Estimated by a model fitted to DFT

We ran estimated r2SCAN+rVV10 on P-6m2 MoP(10-11) on I4/mmm Ba2ZnN2(101) (remark: this method failed a lab check: work of separation) and found that its separation work is 1.28 J/m^2.